# Predictions of a model fitted to DFT for possibly hypothetical materials (not first-principles results)

compound	space group	case	functional	remark	result
(0001)-oriented GaLa₇O₁₂ surface	R3̄	from the bulk band edges	ML-DFT (r2SCAN)	-	ionization potential (IP) 5.07 eV
YScAg₂Sn₂	P3m1	-	ML-hybrid DFT (HSE06)	-	predicted bandgap 0.00 eV
HfPO₃N	P2₁/m	-	ML-r²SCANh	-	static εr 11.0
GaSbSe	Pbam	at 300 K	ML-DFT (r2SCAN)	-	lattice thermal conductivity without isotope scattering 5.2 W/mK
Cs3MgInSn3	P212121	-	ML-DFT (r2SCAN)	-	G 6.3 GPa
Hf dissolved in Cu at 450 K	-	-	ML-DFT (r2SCAN)	-	grain boundary segregation free energy -0.87 eV
CsI2Cl5	P-1	-	ML-r²SCAN+rVV10	-	hole effective mass 2.74 m_0
Ni₅Ga₃/BeTe(110)	-	-	ML-r²SCAN with HSE06 band edges	this method failed a lab check	electron barrier height 1.67 eV
P6₃/mmc PtSb(101̄0) on I4₁/a BaMoO₄(001)	-	-	ML-r²SCAN+rVV10 with HSE06 band edges	this method failed a lab check	electron barrier height 2.00 eV
SrCuSnGeSbP₃	P1̄	Sb-on-P antisite (SbP), at the chemical potential limit most favorable to the defect	ML-r²SCAN with HSE06 band edges	further charges may be stable	defect formation energy E^f for a mid-gap Fermi level 0.33 eV
ZnBe₄O₅	Imm2	Be–Zn antisite pair, charge: 0	ML-DFT (r2SCAN)	-	defect formation energy E_form of a closely spaced antisite pair -0.26 eV
amorphous Si₀.₇₃Sc₀.₂La₀.₀₇O₀.₉₉₂N₀.₅₈₂	-	-	ML-DFT (r2SCAN)	a learned potential made the glass	E_form -2.37 eV per atom
amorphous Fe75Ni15W10	-	-	ML-DFT (r2SCAN)	a learned potential made the glass; the modulus is about 15% above a fully relaxed glass's	E 154 GPa
Al(001) on Mg2SiO4(100) (olivine structure)	-	-	ML-r²SCAN+rVV10	this method failed a lab check	ideal work of separation (W_sep) 0.85 J m-2
LaY₂Al₆	P6/mmm	-	ML-DFT (r2SCAN)	-	plasma frequency 4.08 eV
BeNi8MoO11	Pnna	neutral Be vacancy, Be-rich	ML-DFT (r2SCAN)	-	formation energy E_f 3.49 eV